ML estimates for possibly hypothetical materials (not simulated directly).

| crystal | symmetry | case | method | remark | result |
|---|---|---|---|---|---|
| Y(0001)/VN(001) stack | - | - | ML-r²SCAN+rVV10 | this method failed a lab check | work of separation 2.56 J/m² |
| GaSb/In0.5Al0.4375Ga0.0625As, coherently strained to (001)-oriented In0.5625Ga0.4375As | - | - | ML-HSE06+SOC | this method failed a lab check | hole barrier from the first layer into the second 1.09 eV |
| B8IrPd2 | #12 | - | ML-DFT-r2SCAN | - | formation energy -0.05 eV/atom |
| Ge2InSb4Te13 | #63 | - | ML-rev-vdW-DF2 | - | formation energy -0.08 eV/atom |
| amorphous Si76Sc24 oxynitride with 11% N | - | - | ML-DFT-r2SCAN | a learned potential made the glass | predicted gap with tail states 3.63 eV |
| Be4PaN4 | I41/amd | - | ML-DFT-r2SCAN | - | bulk modulus 206 GPa |
| GaLiO8RbSbTe | #81 | (111) face, from the bulk band edges | ML-DFT-r2SCAN | - | ionization potential 6.78 eV |
| bilayer VGa4O4Cl(H2O)2 | - | - | ML-r²SCAN+rVV10 | this method failed a lab check | work of separation 0.423 J/m² |